A fitted model's guesses for known or invented materials:

BaVTeO6 (P2_1/m, #11)
functional: ML-r²SCAN+U and HSE06
electronic dielectric constant: 3.75

Cs2WO2F4 (C2/c, #15), F(Cs)
functional: ML-r²SCAN+rVV10 with HSE06 band edges
remark: further charges may be stable
charge-state transition level (+1/0) referenced to the VBM: 1.68 eV

amorphous Sb66Y21La13 oxynitride with 12% N
functional: ML-r2SCAN
remark: a learned potential made the glass
E_form: -2.14 eV per atom

Sr4Mg3Sc3N2O3 (Cmmm, #65)
functional: ML-r²SCAN+rVV10
estimated band-gap energy: 0.00 eV

In0.0625Al0.8125Ga0.125As0.9375Sb0.0625–Al0.4375Ga0.5625As0.125Sb0.875 heterointerface, coherently strained to (001)-oriented GaAs0.125Sb0.875
functional: ML-HSE06+SOC
remark: this method failed a lab check
conduction band discontinuity ΔE_c (positive if higher in Al0.4375Ga0.5625As0.125Sb0.875): 0.41 eV

Zn2TaF9 (R3)
functional: ML-HSE06
estimated band-gap energy: 7.44 eV

NaSc3S4 (Cmmm, #65)
functional: ML-r2SCAN
E_form: -2.07 eV per atom

Ba16Al3Zn (P3m1)
functional: ML-r2SCAN
ω_p: 0.93 eV

Ca3ZnO4 (Pnma, #62)
functional: ML-r2SCAN
average LTC at room temperature excluding isotope scattering, from r2SCAN Boltzmann transport calculations: 5.8 W/(m K)

β-(AlxGa1−x)2O3 (x = 0.375)–β-(AlxGa1−x)2O3 (x = 0.625) heterointerface, coherently strained to (010)-oriented β-AlIn0.5Ga0.5O3
functional: an ML model of a dielectric-dependent hybrid+SOC
remark: this method failed a lab check
valence band discontinuity ΔE_v (positive if higher in β-Al0.75Ga1.25O3): 0.10 eV

La4Rh3Pd (001) (Pmm2, #25)
functional: ML-RPBE
E_ads(H) from RPBE: -0.56 eV

a-Ta0.74Al0.14La0.12O2.24
functional: ML-r2SCAN
remark: a learned potential made the glass
static relative permittivity ε_r: 17.3